Surrogate-model predictions

Cmcm ZrSi(001) on Pbcn W2C(010); ML-estimated r2SCAN+rVV10; ideal work of separation (W_sep) 4.3 J/m²
TiAl-terminated antiperovskite-structured Ti3AlN(001)–barium(110) interface; ML-estimated r2SCAN+rVV10 (remark: this method has passed no lab check, and failed one on pairs that react); separation work 1.4 J/m²
Fm-3m HfN(100) on P4/nmm BaHfN2(001); ML-estimated r2SCAN+rVV10 (remark: this method failed a lab check: work of separation); ideal work of separation (W_sep) 0.8 J/m²
face-centered cubic gold(100) on a tetragonal TaRu(111) substrate; ML-estimated r2SCAN+rVV10; ideal work of separation (W_sep) 3.5 J/m²
P63/mmc ZrNi3(0001) on P63mc BeO(10-10); ML-estimated r2SCAN+rVV10 (remark: this method failed a lab check: work of separation); ideal work of separation (W_sep) 1.9 J/m²
tetragonal Zr9S2(101) on a rhombohedral HgIn(01-12) substrate; ML-estimated r2SCAN+rVV10; ideal work of separation (W_sep) 2.6 J/m²
V(110) on YSi(111) (CrB structure); ML-estimated r2SCAN+rVV10 (remark: this method has passed no lab check, and failed one on pairs that react); separation work 3 J/m²
cubic iridium(111) on a scheelite-type SrZnF4(112) substrate; ML-estimated r2SCAN+rVV10 (remark: this method failed a lab check: work of separation); ideal work of separation (W_sep) 0.8 J/m²
Fm-3m Th(111) on P3121 IrGe4(0001); ML-estimated r2SCAN+rVV10; ideal work of separation (W_sep) 3.2 J/m²
titanium disilicide (010) (Cmcm) on a face-centered cubic actinium(111) substrate; ML-estimated r2SCAN+rVV10; ideal work of separation (W_sep) 2.5 J/m²
hexagonal ruthenium(0001) on a tantalum nitride (11-20) (P-62m) substrate; ML-estimated r2SCAN+rVV10; ideal work of separation (W_sep) 3.1 J/m²
cubic cobalt aluminate (100) on an antiferroelectric lead zirconate (001) substrate; ML-estimated r2SCAN+rVV10; ideal work of separation (W_sep) 2.2 J/m²